Q: What does ML-DFT (r2SCAN) give for Pd in W at 600 K?
A: The Gibbs energy of GB segregation is -1.5 eV.

Q: What does ML-DFT (r2SCAN) give for Rb3Ti3Fe3Ag4S11 (space group Cmcm)?
A: The bulk modulus is 41 GPa.

Q: What does ML-DFT (r2SCAN) give for a solid solution of antimony in silver at a temperature of 750 K?
A: The Gibbs energy of GB segregation is -0.2 eV.

Q: What does ML-HSE06 + spin-orbit coupling give for Al0.1875Ga0.8125As/In0.1875Al0.1875Ga0.625As0.75Sb0.25 on GaAs(001) (remark: this method failed a lab check)?
A: The barrier height for holes going from Al0.1875Ga0.8125As to In0.1875Al0.1875Ga0.625As0.75Sb0.25 is -0.5 eV.